Machine-learning estimates, not calculations

With surrogate r2SCAN+rVV10, we obtain for a film of MoP (0001) on SrMg2As2 (0001) (remark: this method failed a lab check: work of separation) a work of separation of 2.13 J/m².

With surrogate r2SCAN+rVV10, we obtain for a film of PtSi (100) on Ba3Nb2O8 (0001) (remark: this method failed a lab check: work of separation) a work of separation of 1.2 J/m².

With surrogate r2SCAN+rVV10, we obtain for a film of Sc3InN (111) on Ag (111) a work of separation of 2.43 J/m².

With surrogate r2SCAN+rVV10, we obtain for a film of ThP (100) on Os (0001) a work of separation of 3.21 J/m².

With surrogate r2SCAN+rVV10, we obtain for a film of ZrGe2 (010) on PtSn (10-10) a work of separation of 1.83 J/m².

Calculations on P-3m1 Ni2In3(0001) on F-43m GaP(110) with surrogate r2SCAN+rVV10 (remark: this method failed a lab check: work of separation) yield a work of separation of 1.23 J/m².

With surrogate r2SCAN+rVV10, we obtain for a film of YSe (100) on Pd3Sn (100) a work of separation of 2.72 J/m².

With surrogate r2SCAN+rVV10, we obtain for a film of Ca3Ti2O7 (100) on rhombohedral LaAlO3 (01-12) a work of separation of 1.26 J/m².

Calculations on Nb(110) on PtSi(011) (MnP structure) with surrogate r2SCAN+rVV10 (remark: this method has passed no lab check, and failed one on pairs that react) yield a work of separation of 3.63 J/m².

Calculations on I4/mcm Ta2Ni(101) on P6/mmm VB2(10-11) with surrogate r2SCAN+rVV10 yield a work of separation of 4.77 J/m².

Calculations on P63/mmc VP(10-10) on C2/m Lu2Si2O7(110) with surrogate r2SCAN+rVV10 (remark: this method failed a lab check: work of separation) yield a work of separation of 0.55 J/m².

With surrogate r2SCAN+rVV10, we obtain for a film of BaSnO3 (100) on KYS2 (10-14) a work of separation of 2.09 J/m².